Estimates for ideal, clean interfaces

Q: What does estimated r²SCAN+rVV10 give for Al(111) on Cs(111)?
A: The work of separation is 0.6 J/m².

Q: What does estimated r²SCAN+rVV10 give for Fm-3m ThGe(100) on Pm-3m SrMg(110)?
A: The work of separation is 1.4 J/m².

Task: estimate the estimated r²SCAN+rVV10 result for P6/mmm NdGa2(10-12) on F-43m GaSb(100) (remark: this method failed a lab check: work of separation).
Answer: work of separation 2 J/m²

Q: What does estimated r²SCAN+rVV10 give for I4/mmm Ba2HfS4(101) on P-3m1 BaMg2Bi2(0001)?
A: The work of separation is 0.8 J/m².